Estimated by a model fitted to DFT

{"compound": "Pmmn TaNi3(010) on P-3m1 Ta2C(0001)", "method": "surrogate r2SCAN+rVV10", "work per unit area to separate the interface into two free surfaces [J/m^2]": 5.63}
{"compound": "P63/mmc Zr(10-10) on Cmcm ZrSi2(001)", "method": "surrogate r2SCAN+rVV10", "work per unit area to separate the interface into two free surfaces [J/m^2]": 3.43}
{"compound": "Sr(111) on an IrO2(110) substrate", "method": "surrogate r2SCAN+rVV10", "remark": "this method has passed no lab check, and failed one on pairs that react", "reversible work per unit area to separate the interface into two free surfaces [J/m^2]": 3.53}
{"compound": "I-42d CuGaS2(110) on R-3 MnTiO3(10-14)", "method": "surrogate r2SCAN+rVV10", "work per unit area to separate the interface into two free surfaces [J/m^2]": 0.92}
{"compound": "tetragonal TiGa3(101) deposited on B2 PrHg(100)", "method": "surrogate r2SCAN+rVV10", "work per unit area to separate the interface into two free surfaces [J/m^2]": 2.66}
{"compound": "cubic LaPb3(111) deposited on rhombohedral BaSiF6(11-20)", "method": "surrogate r2SCAN+rVV10", "remark": "this method failed a lab check: work of separation", "work per unit area to separate the interface into two free surfaces [J/m^2]": 0.46}
{"compound": "orthorhombic CuSe2(010) deposited on cubic TiNiSn(110)", "method": "surrogate r2SCAN+rVV10", "remark": "this method failed a lab check: work of separation", "work per unit area to separate the interface into two free surfaces [J/m^2]": 2.14}
{"compound": "W(110) on GeO2(0001) (quartz structure)", "method": "surrogate r2SCAN+rVV10", "remark": "this method failed a lab check: a work of adhesion's change between two substrates", "reversible work per unit area to separate the interface into two free surfaces [J/m^2]": 0.74}
{"compound": "tetragonal CoPt(100) deposited on cubic Cu3VS4(110)", "method": "surrogate r2SCAN+rVV10", "remark": "this method failed a lab check: work of separation", "work per unit area to separate the interface into two free surfaces [J/m^2]": 2.15}
{"compound": "cubic CoSi2(111) deposited on orthorhombic Si2CN4(100)", "method": "surrogate r2SCAN+rVV10", "remark": "this method failed a lab check: work of separation", "work per unit area to separate the interface into two free surfaces [J/m^2]": 1.32}
{"compound": "rhombohedral perovskite LaCuO3(01-12) deposited on cubic ZrRh3(100)", "method": "surrogate r2SCAN+rVV10", "work per unit area to separate the interface into two free surfaces [J/m^2]": 6.02}
{"compound": "Sr(111) on an YB6(111) substrate", "method": "surrogate r2SCAN+rVV10", "remark": "this method has passed no lab check, and failed one on pairs that react", "reversible work per unit area to separate the interface into two free surfaces [J/m^2]": 1.32}